1. Ta3Mn20Al10 (Fd-3m): ML-DFT (r2SCAN) predicted band gap 0.00 eV
2. Nd15Ta3Nb13Ir6 (Cmme), (001) surface: ML-DFT (r2SCAN) γ_surf 0.86 J m⁻²
3. V6FeIn (Pm-3): ML-r2SCAN, quasi-harmonic to first order average linear CTE at room temperature (r2SCAN) 8.5 ×10⁻⁶ K⁻¹
4. Ni(111) bonded to rock salt-structured LiCl(110): ML-r2SCAN+rVV10 with HSE06 band edges n-SBH 3.70 eV
5. Pnma SrHfO3(010) on C2/m Y2Si2O7(110): ML-r2SCAN+rVV10 with HSE06 band edges hole barrier from SrHfO3 into Y2Si2O7 0.64 eV
6. Hf3Ni/a-Al2O3: ML-DFT (r2SCAN) (remark: a learned potential made the glass; this method failed a lab check) effective gate work function φ_m,eff 3.67 eV
7. GdSi2/ZnO(000-1) interface: ML-r2SCAN with HSE06 band edges (remark: this method failed a lab check; 4f levels left out) n-SBH -0.02 eV
8. Y4SbP3 (Cmmm): ML-hybrid DFT (HSE06) predicted band gap 0.00 eV